Machine-learning estimates, not calculations

compound; symmetry; case; theory; remark; result
wurtzite GaN; P63mc; Hf on Ga's site next to interstitial Fe; ML-estimated HSE06; shallow levels aren't counted; (+3/+2) level relative to the valence band maximum 0.37 eV
disilicon dinitride oxide; Cmc2_1; S(N)–C(N) complex; estimated HSE06; shallow levels aren't counted; (0/-2) level relative to the valence band maximum 5.62 eV
β-Ga2O3; C2/m; Al on Ga's site next to interstitial F; ML-predicted HSE06; shallow levels aren't counted; (+1/0) level relative to the valence band maximum 0.58 eV
ordered Hf0.5Zr0.5O2; Pc; Li(Hf)–C(O) complex, atomically ordered alloy; ML-estimated HSE06; shallow levels aren't counted; (+3/+1) level relative to the valence band maximum 2.81 eV
2H-tungsten disulfide; P6_3/mmc; N(S)–As(W) complex; surrogate HSE06; shallow levels aren't counted; (-1/-2) level relative to the valence band maximum 0.86 eV
2H-molybdenum disulfide; P6_3/mmc; P(S)–Be(Mo) complex; ML-predicted HSE06; shallow levels aren't counted; (-1/-2) level relative to the valence band maximum 1.04 eV
alpha-quartz SiO2; P3221; Zn on Si's site next to a vacancy of Si; surrogate HSE06; shallow levels aren't counted; (-1/-2) level relative to the valence band maximum 3.35 eV
monoclinic hafnium oxide; P2_1/c; O(i)–Fe(Hf) complex; estimated HSE06; shallow levels aren't counted; (0/-1) level relative to the valence band maximum 1.45 eV
2H-aluminum nitride; -; Si(N)–C(N) complex; ML-estimated HSE06; shallow levels aren't counted; (+4/+3) level relative to the valence band maximum 0.82 eV
2H-tungsten diselenide; P6_3/mmc; P(W)–In(W) complex; ML-estimated HSE06; shallow levels aren't counted; (-1/-2) level relative to the valence band maximum 0.92 eV
cubic indium phosphide; F-43m; P(i)–Ge(In) complex; ML-predicted HSE06; shallow levels aren't counted; (+2/+1) level relative to the valence band maximum 0.48 eV
monoclinic zirconia; -; Li(Zr)–As(O) complex; ML-estimated HSE06; shallow levels aren't counted; (-2/-3) level relative to the valence band maximum 3.48 eV